Estimates for ideal, clean interfaces

{"formula": "NaO(0001) [P6̄2m] with a K₃Bi(0001) [P6₃/mmc] overlayer", "xc": "surrogate r2SCAN+rVV10", "ideal work of separation [J m-2]": 0.61}
{"formula": "ZrSi₂(021) [Cmcm] with a Cu(110) [Fm3̄m] overlayer", "xc": "surrogate r2SCAN+rVV10", "ideal work of separation [J m-2]": 2.95}
{"formula": "Nb₃Au(100) [Pm3̄n] with a ZrTe(101̄0) [P6̄m2] overlayer", "xc": "surrogate r2SCAN+rVV10", "ideal work of separation [J m-2]": 1.71}
{"formula": "PtSn(101̄0) [P6₃/mmc] with a MoB₂(101̄4) [R3̄m] overlayer", "xc": "surrogate r2SCAN+rVV10", "ideal work of separation [J m-2]": 1.81}
{"formula": "P(010) [Cmce] with a BaGeO₃(001) [P2₁2₁2₁] overlayer", "xc": "surrogate r2SCAN+rVV10", "ideal work of separation [J m-2]": 0.41}
{"formula": "4H SiC(112̄0) with a MgTiO₃(011̄2) [R3̄] overlayer", "xc": "surrogate r2SCAN+rVV10", "ideal work of separation [J m-2]": 3.1}
{"formula": "PdCoO₂(011̄2) [R3̄m] with a Pt₂Si(100) [I4/mmm] overlayer", "xc": "surrogate r2SCAN+rVV10", "ideal work of separation [J m-2]": 2.04}
{"formula": "ZrS(001) [P4/nmm] with a HfRu(100) [Pm3̄m] overlayer", "xc": "surrogate r2SCAN+rVV10", "ideal work of separation [J m-2]": 2.42}
{"formula": "P-3m1 Nd2O2Se(0001) on P4/nmm Bi2OS2(001)", "xc": "surrogate r2SCAN+rVV10", "ideal work of separation [J m-2]": 0.5}
{"formula": "TmOI(001) [P4/nmm] with a Zn₂SnO₄(001) [Imma] [spinel (100)] overlayer", "xc": "surrogate r2SCAN+rVV10", "ideal work of separation [J m-2]": 0.35}
{"formula": "V₈N(110) [P4₂/mnm] with a BaNb₇O₉(001) [P4/mmm] overlayer", "xc": "surrogate r2SCAN+rVV10", "ideal work of separation [J m-2]": 3.07}
{"formula": "Fd-3m NdMg2(111) on P42/nmc HgI2(001)", "xc": "surrogate r2SCAN+rVV10", "remark": "this method failed a lab check: work of separation", "ideal work of separation [J m-2]": 1.78}
{"formula": "HfO₂(001) [P4₂/nmc] with a K₂PtCl₄(001) [P4/mmm] overlayer", "xc": "surrogate r2SCAN+rVV10", "ideal work of separation [J m-2]": 0.25}
{"formula": "Fe₂B(101) [I4/mcm] with a TiGa₃(112) [I4/mmm] overlayer", "xc": "surrogate r2SCAN+rVV10", "ideal work of separation [J m-2]": 3.34}
{"formula": "InSe(0001) [P6₃/mmc] with a TbMg(111) [Pm3̄m] overlayer", "xc": "surrogate r2SCAN+rVV10", "remark": "this method failed a lab check: work of separation", "ideal work of separation [J m-2]": 2.08}
{"formula": "TiB(001) [Pnma] with a CoPt(101) [P4/mmm] overlayer", "xc": "surrogate r2SCAN+rVV10", "ideal work of separation [J m-2]": 4.12}